Machine-learning estimates, not calculations

The C_Si-Ti_Si complex in 4H-SiC was studied in ML-predicted HSE06 hybrid DFT (remark: shallow levels aren't counted), where its acceptor ionization energy (0/-) equals 2.83 eV. Ag on Hf's site next to Al on Hf's site in HfO2 in Pca21 was studied in ML-estimated HSE06 hybrid DFT (remark: shallow levels aren't counted), where its acceptor ionization energy (0/-) equals 0.99 eV. Within ML-estimated HSE06 hybrid DFT, the Cd_Ge-In_Ge complex in hexagonal GeO2 (remark: shallow levels aren't counted) is found to have a transition level ε(-/2-) measured from the VBM of 2.86 eV. Within surrogate HSE06 hybrid DFT, the Mg_Al-Li_i complex in alpha-Al2O3 in R-3c, #167 (remark: shallow levels aren't counted) is found to have a transition level ε(2+/+) measured from the VBM of 0.06 eV. Within ML-estimated HSE06 hybrid DFT, the Al_Ti-Mn_i complex in anatase (TiO2) (remark: shallow levels aren't counted) is found to have a transition level ε(4+/3+) measured from the VBM of 1.37 eV. The Mg_Zn-P_Se complex in zinc-blende ZnSe was studied in ML-HSE06 hybrid DFT (remark: shallow levels aren't counted), where its transition level ε(+/0) measured from the VBM equals 0.28 eV. In on Zr's site next to P on Zr's site in monoclinic ZrO2 in P21/c was studied in surrogate HSE06 hybrid DFT (remark: shallow levels aren't counted), where its transition level ε(2+/+) measured from the VBM equals 0.3 eV. Within ML-HSE06 hybrid DFT, the N_O-Te_O complex in quartz (SiO2) in P3221, #154 (remark: shallow levels aren't counted) is found to have a transition level ε(3+/2+) measured from the VBM of 0.28 eV. The In_Sn-Li_Sn complex in rutile SnO2 in P42/mnm, #136 was studied in ML-HSE06 hybrid DFT (remark: shallow levels aren't counted), where its transition level ε(+/0) measured from the VBM equals 0.67 eV. Within estimated HSE06 hybrid DFT, the In_Ga-Li_Ga complex in β-Ga2O3 (remark: shallow levels aren't counted) is found to have an acceptor ionization energy (0/-) of 1.36 eV. Within estimated HSE06 hybrid DFT, the B_C-La_C complex in cubic diamond (C) (remark: shallow levels aren't counted) is found to have a transition level ε(+/0) measured from the VBM of 1.4 eV. Within ML-estimated HSE06 hybrid DFT, S on O's site next to Te on O's site in wurtzite ZnO in P63mc (remark: shallow levels aren't counted) is found to have a transition level ε(2+/+) measured from the VBM of 0.55 eV.